| compound | symmetry | system | functional | result |
|---|---|---|---|---|
| paralstonite BaC2CaO6 | - | - | ML-r2SCAN | largest longitudinal e 0.0 C/m² |
| Sc4AlSnN2 | P-6m2 | - | ML-r2SCAN | absorption of a small sphere in water (400 to 700 nm) 21 μm²/μm³ |
| Ga7CuAgSn3 | Cmmm | - | ML-r2SCAN | elastic constant (C33) 89 GPa |
| Gd-Cu-In compound Gd3Cu2In9 | Immm | - | ML-r2SCAN | permittivity at 633 nm (ε2) 28 |
| Co2MnFeO5 | Pnma | - | ML-r2SCAN+U | distance to the next valence band of its spin 0.00 eV |
| Ba-Pt-Sn compound Ba2PtSn3 | Pmm2 | - | ML-r2SCAN | sunlight absorbed by an opaque piece 54 % |
| promethium nickel gallium sulfide (Pm3NiGaS7) | P63 | T = 300 K | ML-r2SCAN | lattice thermal diffusivity 1.0 mm²/s |
| barium copper magnesium fluoride (BaCuMgF6) | P-31c | - | ML-r2SCAN | log moment slope with log volume 0.0 |